Output of a DFT surrogate for real and hypothetical materials (not calculations):

ML-r2SCAN meta-GGA run on hexagonal Mg3LaN3 (space group P63/mmc), (10-10) slab finished: IP = 3.05 eV
ML-r2SCAN+rVV10 run on triclinic C16H28Mn2N2O22As4 (space group P-1) finished: conduction-band effective mass = 5.7 m0
an ML model of a learned potential run on amorphous 67.9SiO2–21.2Y2O3–10.9TiO2 (mol%) finished: mass density ρ_m = 3.41 g/cm3
ML-r2SCAN+rVV10 run on amorphous 80HfO2–10BaO–10GeO2 (mol%) (remark: a learned potential made the glass) finished: formation energy = -3.51 eV/atom
ML-r2SCAN+U run on cubic MgCoMn2O6 (space group Fm-3m) finished: conduction-band effective mass = 1.06 m0
an ML model of a dielectric-dependent hybrid+SOC run on β-Al0.75In0.5Ga0.75O3/β-Al1.25In0.25Ga0.5O3 heterojunction on a (001) β-AlGaO3 substrate (remark: this method failed a lab check) finished: E_v(β-Al0.75In0.5Ga0.75O3) - E_v(β-Al1.25In0.25Ga0.5O3) = 0.39 eV
ML-r2SCAN+rVV10 run on monoclinic Au2Rb3TlP2 (space group Pm) finished: valence-band hole effective mass = 1.24 m0
ML-HSE06 hybrid DFT run on trigonal cesium bismuth bromide (space group P-3m1), Zr(Bi) defect (remark: further charges may be stable) finished: (0/1+) thermodynamic transition level above the valence band edge = 2.39 eV
ML-PBEsol+SOC run on Ni2HfMg (space group Fm-3m) finished: electrical resistivity at 300 K = 15.8 micro-ohm cm
ML-r2SCAN meta-GGA run on VB2 on InP(001) finished: specific interface energy γ_i = 1.50 J/m²
ML-r2SCAN+rVV10 run on Fd-3m Mg2GeO4(110) on Pnnm Pd2B(010) (remark: this method failed a lab check) finished: work of separation per unit area = 1.68 J/m²
ML-r2SCAN meta-GGA run on tetragonal NiNb2 (space group I4/mmm) finished: incompressibility = 193 GPa
ML-r2SCAN+rVV10 run on cubic VOs2Ge (space group Fm-3m) finished: incompressibility = 300 GPa
ML-r2SCAN meta-GGA run on triclinic CoCa10AsSeN6 (space group P-1), (1 -2 0) slab, from the bulk band edges finished: IP = 2.87 eV
ML-r2SCAN with HSE06 band edges run on CoSn2 on AlGaAs2(001) (remark: this method failed a lab check) finished: n-SBH = 1.00 eV
ML-r2SCAN+rVV10 run on monoclinic TaAgTl2S4 (space group P21/c) finished: valence-band hole effective mass = 1.44 m0
ML-r2SCAN+rVV10 run on MoSi2(110)/ZrSe2 monolayer contact finished: unrelaxed interfacial cleavage energy = 0.90 J/m²
ML-r2SCAN meta-GGA run on TaV2 on In2AsP(001) finished: specific interface energy γ_i = -0.18 J/m²
ML-r2SCAN meta-GGA run on tetragonal Mn3B4 (space group I4/mmm), (1 1 2) slab finished: work function = 4.89 eV
ML-r2SCAN+rVV10 with HSE06 band edges run on hexagonal Zr(0001) on cubic GaSb(100) (remark: this method failed a lab check) finished: n-SBH = 0.57 eV
ML-r2SCAN meta-GGA run on Gd3BiTeSbHO3 (space group Pmm2), temperature: 300 finished: mean κ_lat at room temperature with no phonon–isotope scattering (r2SCAN phonon BTE) = 3.6 W/mK
ML-r2SCAN+rVV10 run on orthorhombic Ga5V2NaSiSe12 (space group Fmmm) finished: conduction-band effective mass = 0.84 m0
ML-r2SCAN meta-GGA run on monoclinic Hf3Cu2K2O8 (space group C2/m) finished: predicted band gap E_g = 2.92 eV
ML-r2SCAN meta-GGA run on hexagonal Ru2AsTe (space group P-6m2) finished: shear modulus μ = 74 GPa